This document contains no calculations or measurements, only machine-learned estimates of what each named method would give. Some random noise has been added.

ML-predicted r2SCAN puts the dopant segregation energy for a substitutional Be atom in the interfacial region of NiP/Si(110) (remark: an idealized interface) at -2.0 eV.
For the segregation energy (negative when the best interface site is more stable than a site inside the semiconductor) for the Yb3Ge5/SiGe(001) interface with one Al atom in an interstitial position (remark: an idealized interface), the ML-predicted r2SCAN value is -3.1 eV.
According to ML-predicted r2SCAN, the segregation energy (final minus initial energy as the dopant leaves the semiconductor interior for the best interface site) for a single Hf interstitial at the PtSi/Ge(110) interface (remark: an idealized interface) equals -2.9 eV.
Going by ML-predicted r2SCAN, the interface segregation energy (referenced to the dopant inside the semiconductor, negative if the best interface site attracts it) for vanadium at an interstitial site at the interface between Ca and Si(111) (remark: an idealized interface) should be about -1.2 eV.
We report the ML-predicted r2SCAN segregation energy (minimum dopant energy over interface sites minus its energy within the semiconductor) for an interstitial vanadium atom where YZn (relaxed from COD 1541248) meets SiGe(001) (remark: an idealized interface) as about -2.2 eV.
The ML-predicted r2SCAN interfacial segregation energy for the ZrB12 (relaxed from COD 8100741)/Si(110) heterointerface hosting substitutional Bi on the Si site (remark: an idealized interface) is -0.6 eV.
